Take the ML-estimated Hill shear modulus of TmSiNi4 to be 74 GPa. Take the ML-estimated lattice constant a of Sc2Re3P4 (P41212) to be 9.2 Å. Take the ML-estimated band gap of K4Si0.03Ge0.97Se4 to be 2.24 eV. Take the ML-estimated thermal expansion coefficient of GaRbGeO4 to be 4.0 10⁻⁶/K.